Machine-learning estimates for possibly hypothetical materials (not simulated directly):

ML-r²SCAN run on ThIr₂Ge₂ in P4/nmm, no. 129 finished: R at λ = 650 nm = 48.3 %
ML-r²SCAN run on Ag₃Pd₂Al in Fd-3m, no. 227 finished: R at λ = 650 nm = 67.8 %
ML-r²SCAN run on Pd₅Ag₂Pt₅ in C2/m, no. 12 finished: R at λ = 650 nm = 73.2 %
ML-r2SCAN+rVV10 run on BiF in R-3m, no. 166 finished: R at λ = 650 nm = 36.3 %
ML-r²SCAN run on InAlSe2 in I4/mcm finished: R at λ = 650 nm = 27.8 %
ML-r²SCAN run on Sc₃VCrSiC₃ in P-42m, no. 111 finished: R at λ = 650 nm = 47.9 %
ML-r²SCAN run on Ba₂W₃Sn₄Ge in P4/mmm, no. 123 finished: R at λ = 650 nm = 49.9 %
ML-r²SCAN run on Al₉Zn₂Co₉Rh₂ in Cmmm, no. 65 finished: R at λ = 650 nm = 52.9 %
ML-r²SCAN run on ZrRhIrCu in Pmmm, no. 47 finished: R at λ = 650 nm = 53.8 %
ML-r²SCAN run on ScHf₅Zr₂ in Fmm2, no. 42 finished: R at λ = 650 nm = 56.0 %
ML-r²SCAN run on Mg3Sc4O8 in R-3m finished: R at λ = 650 nm = 29.2 %
ML-r²SCAN run on Ca₂Al₅ in C2/c, no. 15 finished: R at λ = 650 nm = 62.6 %
ML-r²SCAN run on Au₇Sc₂As₂ in C2/m, no. 12 finished: R at λ = 650 nm = 56.8 %
ML-r²SCAN run on Mg₉Cu₂Ag₆Pd₃Pt₆ in P4/mmm, no. 123 finished: R at λ = 650 nm = 67.9 %
ML-r²SCAN run on RaScMg₂ in Fm-3m, no. 225 finished: R at λ = 650 nm = 50.9 %
ML-r²SCAN run on CuPd8Zn2 in C2/m finished: R at λ = 650 nm = 65.6 %
ML-r²SCAN run on Sr3Mg3Ti8In10N16 in P4/mmm finished: R at λ = 650 nm = 48.2 %
ML-r²SCAN run on NaMg₂In₂FeCo₉ in P4mm, no. 99 finished: R at λ = 650 nm = 61.8 %
ML-r²SCAN run on MgIn₂Ga₉ in P4/mmm, no. 123 finished: R at λ = 650 nm = 88.9 %
ML-r²SCAN run on Mg₃Au₂Ga in Immm, no. 71 finished: R at λ = 650 nm = 78.9 %
ML-r²SCAN run on YZr₂Fe₄Pt₁₁ in I222, no. 23 finished: R at λ = 650 nm = 58.2 %
ML-r²SCAN run on La₂YPd₄Zn₃ in P-4m2, no. 115 finished: R at λ = 650 nm = 59.5 %
ML-r2SCAN+rVV10 run on Sr3Au2Bi2 in Cmmm finished: R at λ = 650 nm = 45.4 %
ML-r²SCAN run on TiNiAl in P-62m, no. 189 finished: R at λ = 650 nm = 59.6 %